crystal, space group, case, theory, remark, (0/+1) level relative to the valence band maximum [eV]
Zr2Zn3Hg3Te6Se4, #15, point defect Te(Hg), ML-HSE06, further charges may be stable, 0.24
Cu2CdGeTe2Se2, #5, point defect Fe(Cd), ML-r2SCAN+rVV10 with HSE06 band edges, further charges may be stable, 0.18
MgHgCd2S4, #121, point defect Tm(Hg), ML-HSE06, further charges may be stable; 4f levels left out, 2.20
Ba2ZnSb2, #72, point defect V(Sb), ML-DD-RSH-CAM, further charges may be stable, 0.84
MgCd2S3, #44, point defect Mn(Mg), ML-r2SCAN with HSE06 band edges, further charges may be stable, 0.40
TiO2, #136, point defect Al(Ti), ML-r2SCAN with HSE06 band edges, further charges may be stable, 0.23
TlSF, #129, point defect S(i), ML-HSE06, further charges may be stable, 0.69
AcSc(PO4)2, #164, point defect P(Sc), ML-r2SCAN with HSE06 band edges, further charges may be stable, 2.46
SrY2O4, Cmcm, Zr on Y's site, ML-DD-RSH-CAM, further charges may be stable, 5.65
Mg4ZrN4, #2, point defect Nb(Zr), ML-r2SCAN with HSE06 band edges, further charges may be stable, 2.40
ScTaCo2Bi2, #122, point defect Co(Bi), ML-DD-RSH-CAM, further charges may be stable, 0.23
Ag2HgSnTe3S, Cm, Lu on Hg's site, ML-r2SCAN+rVV10 with HSE06 band edges, further charges may be stable, 0.51
YMg4BiSe2S5, P21/m, Bi on Y's site, ML-r2SCAN+rVV10 with HSE06 band edges, further charges may be stable, 0.16
HgCdO2, #166, point defect H(i), ML-r2SCAN with HSE06 band edges, further charges may be stable, 1.81
HoPO4, #141, point defect V(P), ML-r2SCAN with HSE06 band edges, further charges may be stable; 4f levels left out, 2.49
CaZn2N2, #164, point defect N(i), ML-HSE06, further charges may be stable, 1.02